Estimated by a model fitted to DFT

estimated r2SCAN+rVV10 predicts that Co2FeSi(111) [Fm-3m]/AuSn4(001) [Ccce] has a work of separation of 2.8 J m-2.